Surrogate-model predictions

We ran ML-hybrid DFT (HSE06) on interstitial H next to interstitial N in wurtzite AlN [P63mc] (remark: shallow levels aren't counted) and found that its E(-2/-4) - E_VBM is 5.58 eV.